# ML estimates for possibly hypothetical materials (not simulated directly)

crystal	space group	case	method	result
CaCd3InCuHg6	P-6m2	-	ML-r2SCAN+rVV10	F_vib(298 K) -88 meV/atom
monoclinic Li₈P₂₈Au₄S₂₁O₃ (0 1 1) surface	P2₁/c	from the bulk band edges	ML-DFT (r2SCAN)	electron affinity 3.75 eV
monoclinic Sc₃Pt₇In₄	C2/m	-	ML-DFT (r2SCAN)	RMS Fermi velocity 4.68 ×10⁵ m/s
orthorhombic YOsB₂	Pnma	-	ML-DFT (r2SCAN)	minimum unscreened plasma frequency 1.59 eV
cubic ScAu₂Ga	Fm-3m	neutral Ga-site vacancy (V_Ga)	ML-DFT (r2SCAN)	vacancy-induced Δμ_tot 0.000 μB
tetragonal ErCoP₄	I4₁/a	-	ML-r2SCAN+U	highest long-wavelength LO phonon frequency ωLO 482 cm-1
trigonal CdSrCuTe₃	P3m1	-	ML-r2SCAN+rVV10	interband part of Im ε(ω) at a photon energy of 0.75 eV 11.1
ScYRhGa	P-6m2	-	ML-DFT (r2SCAN)	interband part of Im ε(ω) at a photon energy of 1 eV 36.5
monoclinic Rb₂Y₂Cd₂Se₃S₃	C2	at T = 300 K	ML-r2SCAN+rVV10	constant-volume heat capacity 1.38 MJ/(m³ K)
tetragonal UAu₂P₂	P4/nmm	-	ML-DFT (r2SCAN)	ρλ 33.3 ×10⁻¹⁶ Ω m²
orthorhombic Mg₃Fe₅	Cmmm	-	ML-DFT (r2SCAN)	σ_abs/V for a small spherical nanoparticle in water at λ = 700–1350 nm 4.81 μm²/μm³
hexagonal Mg₆FeSn₂	P-62m	-	ML-DFT (r2SCAN)	interband part of Im ε(ω) at a photon energy of 1.5 eV 36.2
cubic Ni₃BaBi	Pm-3m	-	ML-DFT (r2SCAN)	cell volume per atom 20.4 Å³/atom
tetragonal NbCu₂Ni₃Ir₆	P4/mmm	-	ML-DFT (r2SCAN)	estimated E_gap with SO coupling 0.00 eV
cubic Sc₃NiBN₃	Pm-3m	-	ML-DFT (r2SCAN)	total DOS at the Fermi energy 0.255 per eV per atom
tetragonal Tl₃NiF₇	P4/mbm	-	ML-r2SCAN+U	hole mass parallel to the c-axis 4.1 m0
monoclinic Sr₂AlMoO₆	P2₁/c	-	ML-r2SCAN+U shifted to the HSE06 gap	zero-frequency electronic birefringence Δn(0) 0.103
Ti2FeSi2	C2/m	-	ML-DFT (r2SCAN)	total DOS at the Fermi energy 0.476 per eV per atom
trigonal Ba₂Sr₃CaCd₂Si₄O₁₆	P3m1	-	ML-DFT (r2SCAN)	longitudinal sound velocity vL 5.88 km s⁻¹
ZnCuTePt4Se	P4/mmm	-	ML-DFT (r2SCAN)	cell volume per atom 17.7 Å³/atom
hexagonal Mg₂Zn₅Ga₈Fe₁₅	P6₃mc	-	ML-DFT (r2SCAN)	K/μ 2.08
orthorhombic Cs₂Pt₃O₄	Fmmm	-	ML-r2SCAN+rVV10	band gap pressure coefficient 9 meV/GPa
monoclinic Ca₂LaIrO₆	C2/m	-	ML-DFT (r2SCAN)	cell volume per atom 13.9 Å³/atom
CoAlTeO6	Cmc21	-	ML-r2SCAN+U	maximum harvesting FOM (e31,f)²/(ε_0ε_r) 0.68 GPa